Estimates, from a fitted model

For each compound: ML-estimated energy gap [electron volts]; ML-estimated temperature of fusion [K]
Cs4Hg0.94Ba0.06Se4HO0.5 = 1.8 750
PAl0.19In0.81 = 1.9 1300
Zn0.7S0.96Ga0.04P0.3 = 2.6 1300
La4Ti2.11Si0.89O12 = 3.8 2000
AsDyK3P9Zn12 = 1.3 1300
Au2S2Sr = 2.4 1300
yttrium sesquitelluride = 1.1 1800
CoTa2O5.499S0.351N0.1 = 2.5 1800